ML-r2SCAN+rVV10 predicts that Zr3ScInTe6Os3O (space group Cm) has a bulk modulus of 72 GPa.

ML-r2SCAN+U gives the (01-12) surface plane of As2Mo2Ni6O17 (space group R32, #155) an ionization potential (IP) of 7.14 eV.

ML-r²SCAN predicts that the (0001) surface of Ni5Pd3 (space group P3m1) has a DFT-r2SCAN adsorption energy of atomic fluorine of 0.39 eV.

ML-r2SCAN+rVV10 predicts that P63mc Ru7B3(0001) on P21/c Pd7Se2(001) (remark: this method failed a lab check) has an ideal work of separation of 3.77 J m-2.

ML-HSE06 on a learned potential's paths predicts that Ge migration by the vacancy mechanism in Na2MgGeTe4 (space group I-4) (charge: 2, path: the easiest) has an activation energy for migration of 0.77 eV.

ML-r²SCAN gives B4MgNa (space group P6/mmm, #191) an estimated bandgap energy of 0.00 eV.

ML-r²SCAN gives Co with Ge in solid solution (600 K) a free energy of solute segregation to grain boundaries of -0.32 eV.

ML-HSE predicts that Ga9Li2Mg5P17Sn3 (space group P-1, #2) has an estimated bandgap energy of 1.87 eV.

ML-GGA-PBEsol predicts that the (10-10) surface of Nb2Ni3Ir3 (space group P31) has a surface energy of 2.85 J m-2.

ML-r2SCAN with hybrid band edges gives a Ho0.5Ti0.5O1.5N0.17/GaAs stack (remark: a learned potential made the glass; this method failed a lab check; 4f levels left out) an electron barrier height of 1.12 eV.

ML-r2SCAN with HSE06 band edges gives an O(N) center in N2SrZr (space group P-6m2, #187) (remark: further charges may be stable) a (+1/0) thermodynamic transition level above the valence band edge of 1.35 eV.

ML-r²SCAN predicts that Co66Mo15La12B7 metallic glass (at.%) (remark: a learned potential made the glass; the modulus is about 15% above a fully relaxed glass's) has an E-modulus of 102 GPa.

ML-r²SCAN gives the (310) surface plane of Ag2Se4SiZn (space group I-4, #82) a surface energy of 0.43 J m-2.

ML-r²SCAN gives a V(Re)^{0} center in CRe2SiTb (space group Cmcm, #63) (Re-rich) an E_f of 2.38 eV.

ML-r²SCAN predicts that the (011) surface of CsRbAg4F6 (space group P21/c) has a surface energy of 0.32 J m-2.

ML-r2SCAN+rVV10 gives Al(100) [Fm-3m] on a BaB2Se6(001) [Cmce] substrate (remark: this method failed a lab check) an ideal work of separation of 0.68 J m-2.

ML-r2SCAN+rVV10 with HSE06 band edges predicts that the CuAu3(111) [Pm-3m]/ThO2(111) [Fm-3m] interface (remark: this method failed a lab check) has an n-type Schottky barrier of 3.08 eV.

an ML model of a dielectric-dependent hybrid + spin-orbit coupling predicts that the PbTi0.25Ge0.75O3/NaSbO3 heterojunction, strained to Ba0.5Pb0.5TiO3 (001) (remark: this method failed a lab check) has a valence band offset ΔE_v (positive if lower in the second layer) of 1.53 eV.

an ML model of the study of adsorption in HSE06+D4 (starting from r2SCAN+rVV10's structures) predicts that the (100) surface plane of La4Se3Sn (space group I4/mmm, #139) has a H adsorption energy (HSE06+D4) of 0.11 eV.

ML-r2SCAN+rVV10 gives a-(SiO2)0.883(Y2O3)0.117 (remark: a learned potential made the glass) a mass density (ρ) of 2.88 g/cm^3.

ML-r2SCAN+rVV10 predicts that InGaO3(10-12) [P63/mmc] on a NaF(100) [Fm-3m] substrate (remark: this method failed a lab check) has an ideal work of separation of 0.65 J m-2.

ML-HSE predicts that Ge2O7Sr2Zr (space group C2/c, #15) has an optical dielectric constant of 3.52.

ML-r2SCAN+rVV10 predicts that Pbcn W2C(010) on R-3m Sr3P2O8(0001) (remark: this method failed a lab check) has an ideal work of separation of 1.05 J m-2.

ML-r2SCAN+rVV10 gives As2BeCd7In4Se11 (space group Pnma, #62) (remark: without LO-TO splitting) an ω_max(Γ) of 501 1/cm.

ML-r2SCAN+rVV10 with HSE06 band edges predicts that a film of La2O3(0001) [P-3m1] on BaBiO3(10-1) [C2/m] has a valence band offset ΔE_v (positive if lower in the substrate) of -1.47 eV.

ML-r2SCAN and r2SCAN+rVV10 gives CuO6SbTi2 (space group P-3, #147) an ε(0) of 30.4.

ML-RPBE gives the (100) surface plane of C4HfTb3 (space group Pm-3m, #221) a RPBE-calculated oxygen adsorption energy ΔE_O* of -1.38 eV.

ML-r²SCAN gives ordered Mg0.5Hg0.5S (space group Pmmn, #59) a mean κ_lat at 300 K with no phonon–isotope scattering (r2SCAN phonon BTE) of 2.86 W m⁻¹ K⁻¹.

ML-r2SCAN+rVV10 with HSE06 band edges predicts that the Ti3Al(10-10) [P63/mmc]/Bi2TeO6(111) [Cmce] interface (remark: this method failed a lab check) has an n-type Schottky barrier of 0.03 eV.

ML-r²SCAN gives the (203) surface of Pt2Sn (space group Pnma) a surface energy of 1.06 J m-2.

ML-HSE06 + spin-orbit coupling gives the InP/InAs0.9375Sb0.0625 heterojunction, strained to InP (001) (remark: this method failed a lab check) a conduction band offset ΔE_c (positive if lower in the first layer) of -0.48 eV.

ML-r²SCAN predicts that the (100) surface plane of Ge2NiY2 (space group C2/m, #12) has a surface energy of 1.33 J m-2.